Machine-learning estimates for known or invented materials.

We ran ML-HSE06+D3 on TiTa2Te4 (C2/m) and found that its estimated E_gap is 0.00 eV. We ran ML-hybrid DFT (HSE06) on La3Ce2PuN6 (C2/m) and found that its estimated E_gap is 0.00 eV. We ran ML-hybrid DFT (HSE06) on SrCaAg8P4 (P-1) and found that its estimated E_gap is 0.00 eV. When Na2MgSnSi4O12 (P2/c) is calculated with ML-hybrid DFT (HSE06), the estimated E_gap is 6.05 eV. When YBi6Sb4As3 (R3) is calculated with ML-hybrid DFT (HSE06), the estimated E_gap is 0.00 eV. We ran ML-DD-r²SCANH with spin-orbit coupling on RuGe2 (Cmce) and found that its estimated E_gap is 0.56 eV. When (NH4)2AgInF6 (Fm-3m) is calculated with ML-DD-r²SCANH with spin-orbit coupling, the estimated E_gap is 7.13 eV. We ran ML-hybrid DFT (HSE06) on MgCa2RuN4 (P21/m) and found that its estimated E_gap is 1.17 eV. We ran ML-hybrid DFT (HSE06) on Ag4SiP8 (I41/a) and found that its estimated E_gap is 1.76 eV. When IrS5 (Cmcm) is calculated with ML-hybrid DFT (HSE06), the estimated E_gap is 0.00 eV. When GeSi2N4 (P212121) is calculated with ML-DD-RSH-CAM with spin-orbit coupling, the estimated E_gap is 6.20 eV. We ran ML-hybrid DFT (HSE06) on YbCo4P12 (Im-3) and found that its estimated E_gap is 0.00 eV. We ran ML-hybrid DFT (HSE06) on C2H7NO2S (P21/c) and found that its estimated E_gap is 7.32 eV. We ran ML-hybrid DFT (HSE06) on Cs5Al3BH7 (R-3m) and found that its estimated E_gap is 1.78 eV. When Ba2Au4Sr3Ge (P-4m2) is calculated with ML-hybrid DFT (HSE06), the estimated E_gap is 0.00 eV. We ran ML-hybrid DFT (HSE06) on C13H9POSe (P21) and found that its estimated E_gap is 3.68 eV.